Predictions of a model fitted to DFT for materials that may not exist (not simulated directly)

We ran ML-r²SCAN with HSE06 band edges on a VP4/4H-SiC (000-1) Schottky junction (remark: this method failed a lab check) and found that its Schottky barrier to the conduction band is 1.2 eV. When a ScNiGa2/diamond (110) Schottky junction is calculated with ML-r²SCAN with HSE06 band edges (remark: this method failed a lab check), the Schottky barrier to the conduction band is 4.2 eV. We ran ML-r²SCAN+rVV10 on amorphous Si66Mg34 oxynitride with 60% N (remark: a learned potential made the glass) and found that its formation energy is -1.8 eV/atom. We ran ML-DFT-r2SCAN on Zr3Se [P-6] and found that its elastic shear modulus is 52 GPa. When the Au (110)–single-layer PtSe2 interface is calculated with ML-r²SCAN+rVV10, the rigid work of separation is 1.0 J m⁻². We ran ML-DFT-r2SCAN on crystalline TiZr on ZrO2 (remark: a learned potential made the glass; this method failed a lab check) and found that its gate electrode EWF is 3.6 eV. When amorphous SiO2/HfO2 with an oxide layer of 50% B and 50% Sr is calculated with ML-DFT-r2SCAN (remark: a learned potential made the glass; this method failed a lab check; the HfO2 is largely crystalline), the threshold voltage shift is -0.78 V. When monoclinic TiAlAg2Hg [C2/m] is calculated with ML-r²SCAN, quasi-harmonic to first order, the direction-averaged linear expansion coefficient α_L(300 K) computed with the r2SCAN functional is 17 10⁻⁶/K. When amorphous Se51La43Ta6 oxynitride with 14% N is calculated with ML-DFT-HSE06 (remark: a learned potential made the glass), the predicted gap with tail states is 4.0 eV. We ran ML-DFT-r2SCAN on Cr3V on Al2O3 (remark: a learned potential made the glass; this method failed a lab check) and found that its gate electrode EWF is 4.0 eV. We ran ML-DFT-r2SCAN on Zr31SiN32 [Pm-3m] and found that its ρ(300 K) is 27 uOhm cm. We ran ML-r²SCAN+rVV10 on a-Al42Se46Te12 (remark: a learned potential made the glass) and found that its formation energy is -0.8 eV/atom. We ran ML-vdW-DF3-opt2 on Sc2SnS4 [C2/m] and found that its predicted band gap is 0.6 eV. We ran ML-DFT-HSE06 on tetragonal K4Rb3Si8SbO21 [P-42_1m] and found that its predicted band gap is 5.3 eV. When the junction between β-Al0.75In0.25GaO3 and β-Al0.5Ga1.5O3, (001) orientation, at the in-plane lattice constant of β-Al0.25Ga1.75O3 is calculated with an ML model of a dielectric-dependent hybrid with spin–orbit coupling (remark: this method failed a lab check), the hole barrier from β-Al0.75In0.25GaO3 into β-Al0.5Ga1.5O3 is 0.0 eV. When interstitial N (N_i) in orthorhombic GaBN2 [Pna2_1] is calculated with ML-DD-RSH-CAM (remark: further charges may be stable), the acceptor level (1-/0) above E_v is 3.2 eV. We ran an ML model of a dielectric-dependent hybrid with spin–orbit coupling on PbTi0.25Ge0.75O3/La0.5Y0.5Sc0.5Lu0.5O3 on SrTiO3(001) (remark: this method failed a lab check) and found that its electron barrier from PbTi0.25Ge0.75O3 into La0.5Y0.5Sc0.5Lu0.5O3 is 3.3 eV. When Ce3CuNiO8 [P321] is calculated with ML-DFT-r2SCAN, the predicted band gap is 0.8 eV. We ran ML-HSE06 with spin–orbit coupling on the junction between Si0.34375Ge0.65625 and Si0.09375Ge0.78125Sn0.125, (001) orientation, at the in-plane lattice constant of Si0.5Ge0.5 (remark: this method failed a lab check) and found that its hole barrier from Si0.34375Ge0.65625 into Si0.09375Ge0.78125Sn0.125 is -0.5 eV. When amorphous Ta74Zr23Bi3 oxide is calculated with ML-r²SCAN+rVV10 (remark: a learned potential made the glass), the Young modulus is 98 GPa. When copper containing dissolved germanium at 500 kelvin is calculated with ML-DFT-r2SCAN, the free energy change per solute atom on segregation from the bulk to grain boundaries is -0.4 eV. When a film of KO (110) on cubic GaN (110) is calculated with ML-r²SCAN+rVV10 with HSE06 band edges, the hole barrier from KO into GaN is -0.1 eV. We ran ML-DFT-r2SCAN on amorphous B14Co55W31 alloy (remark: a learned potential made the glass) and found that its mass density is 13.1 g/cm³. We ran ML-DFT-HSE06 on a substitutional Ni impurity at the Si site (Ni_Si) in orthorhombic Si2ON2 (disilicon dinitride oxide) [Cmc2_1] (remark: further charges may be stable) and found that its acceptor level (1-/0) above E_v is 1.2 eV.